Estimated by a model fitted to DFT

With surrogate r2SCAN+rVV10, we obtain for AgAlO2(10-10) with a Ru2B3(10-10) overlayer (remark: this method failed a lab check: work of separation) a work of separation of 2.59 J/m².
Calculations on ThCl4(100) with a V6Si5(011) overlayer with surrogate r2SCAN+rVV10 (remark: this method failed a lab check: work of separation) yield a work of separation of 0.61 J/m².
Calculations on P213 CoSi(100) on P63/mmc Be(10-11) with surrogate r2SCAN+rVV10 yield a work of separation of 3.12 J/m².
Calculations on R-3m RbDyO2(0001) on R-3m B6P(01-12) with surrogate r2SCAN+rVV10 yield a work of separation of 0.41 J/m².